Estimated by a model fitted to DFT

Task: estimate the ML-r2SCAN+rVV10 result for R-3m BaSiF6(11-20) on P-421m BaS3(100).
Answer: separation work 0.3 J m-2

Task: estimate the ML-r2SCAN+rVV10 result for Fm-3m Cu(110) on Ia-3 Y2O3(110) (remark: this method failed a lab check: work of separation).
Answer: separation work 1.7 J m-2

Q: What does ML-r2SCAN+rVV10 give for MgBr2(0001) (P-3m1) deposited on Y3TaO7(110) (C2221)?
A: The separation work is 0.3 J m-2.

Task: estimate the ML-r2SCAN+rVV10 result for P42/mnm MoO2(101) on P4/mmm MnAl(201).
Answer: separation work 2.4 J m-2

Task: estimate the ML-r2SCAN+rVV10 result for the Pd(001)/layered boron nitride-structured BN(0001) interface (remark: this method failed its lab check).
Answer: ideal work of separation (W_sep) 0.6 J m-2

Q: What does ML-r2SCAN+rVV10 give for MoSi2(101) (I4/mmm) deposited on HfSiO4(100) (I41/amd) (remark: this method failed a lab check: work of separation)?
A: The separation work is 1.1 J m-2.

Task: estimate the ML-r2SCAN+rVV10 result for CaZnF4(001) (I41/a) deposited on Cs2ZrCl6(100) (Fm-3m).
Answer: separation work 0.2 J m-2

Q: What does ML-r2SCAN+rVV10 give for CaMoO4(001) (I41/a) deposited on KPrO2(10-14) (R-3m)?
A: The separation work is 0.9 J m-2.

Task: estimate the ML-r2SCAN+rVV10 result for ScGe(010) (Cmcm) deposited on Cu2CdSnTe4(001) (I-42m) (remark: this method failed a lab check: work of separation).
Answer: separation work 1.3 J m-2

Task: estimate the ML-r2SCAN+rVV10 result for Sr2Ru3O10(100) (C2/m) deposited on ZrO2(101) (P42/nmc) (remark: this method failed a lab check: work of separation).
Answer: separation work 0.7 J m-2

Task: estimate the ML-r2SCAN+rVV10 result for B(01-12) (R-3m) deposited on SrIn2P2(0001) (P63/mmc).
Answer: separation work 2.3 J m-2

Task: estimate the ML-r2SCAN+rVV10 result for CoSn(0001) (P6/mmm) deposited on Pb(111) (Fm-3m).
Answer: separation work 2 J m-2

Q: What does ML-r2SCAN+rVV10 give for NbIr3(100) (Pm-3m) deposited on PbSb2O6(10-12) (P-31m) (remark: this method failed a lab check: work of separation)?
A: The separation work is 3.2 J m-2.

Task: estimate the ML-r2SCAN+rVV10 result for WSi2(101) (I4/mmm) deposited on BaTiF6(01-12) (R-3m) (remark: this method failed a lab check: work of separation).
Answer: separation work 0.6 J m-2

Q: What does ML-r2SCAN+rVV10 give for P-62m Pd2Si(0001) on Pm-3m SrTl(111)?
A: The separation work is 2.1 J m-2.

Q: What does ML-r2SCAN+rVV10 give for ZrTe5(010) (Cmcm) deposited on Ta2GaC(0001) (P63/mmc)?
A: The separation work is 1.9 J m-2.

Q: What does ML-r2SCAN+rVV10 give for Li2Te(111) (Fm-3m) deposited on Ba2NF(0001) (R-3m)?
A: The separation work is 0.6 J m-2.

Task: estimate the ML-r2SCAN+rVV10 result for Ni3C(01-12) (R-3c) deposited on FeCo(110) (Pm-3m).
Answer: separation work 4.1 J m-2

Task: estimate the ML-r2SCAN+rVV10 result for Co2B(101) (I4/mcm) deposited on Nb2B3(010) (Cmcm).
Answer: separation work 4.9 J m-2

Task: estimate the ML-r2SCAN+rVV10 result for YPt2(111) (Fd-3m) deposited on PtCoO2(0001) (R-3m).
Answer: separation work 5.3 J m-2

Q: What does ML-r2SCAN+rVV10 give for Fm-3m Ac(111) on I4/mmm Li2CN2(101) (remark: this method failed a lab check: work of separation)?
A: The separation work is 0.6 J m-2.

Q: What does ML-r2SCAN+rVV10 give for Bi(0001) (R-3m) deposited on Nb3B2(111) (P4/mbm)?
A: The separation work is 2.1 J m-2.

Task: estimate the ML-r2SCAN+rVV10 result for R3m NiS(11-20) on P-6m2 MoP(10-11).
Answer: separation work 2.6 J m-2

Task: estimate the ML-r2SCAN+rVV10 result for NiF2(100) (P42/mnm) deposited on AlNbO4(20-1) (C2/m).
Answer: separation work 0.7 J m-2